{"formula": "In0.3125Al0.6875P/In0.375Al0.625As heterostructure on a (001) In0.0625Al0.9375As substrate", "xc": "ML-HSE06 with spin–orbit coupling", "remark": "this method failed a lab check", "valence band step from In0.375Al0.625As to In0.3125Al0.6875P [eV]": -0.54}
{"formula": "In0.4375Ga0.5625As0.625P0.375/In0.625Ga0.375P heterostructure on a (001) Zn0.3125Mg0.6875S substrate", "xc": "ML-HSE06 with spin–orbit coupling", "remark": "this method failed a lab check", "valence band step from In0.625Ga0.375P to In0.4375Ga0.5625As0.625P0.375 [eV]": 0.38}
{"formula": "CdSe0.375Te0.625/Hg0.125Cd0.875Te heterostructure on a (110) CdTe substrate", "xc": "ML-HSE06 with spin–orbit coupling", "remark": "this method failed a lab check", "valence band step from Hg0.125Cd0.875Te to CdSe0.375Te0.625 [eV]": -0.20}
{"formula": "Si0.1875Ge0.8125/Si0.8125Ge0.1875 heterostructure on a (001) Si0.5Ge0.5 substrate", "xc": "ML-HSE06 with spin–orbit coupling", "remark": "this method failed a lab check", "valence band step from Si0.8125Ge0.1875 to Si0.1875Ge0.8125 [eV]": 0.50}